ML estimates for real and hypothetical materials (not simulated directly).

compound	theory	remark	work of separation [J/m²]
tetragonal CdZnTe2(001) [zincblende (100)] on cubic BaSnO3(100)	ML-r2SCAN+rVV10	this method failed a lab check	1.0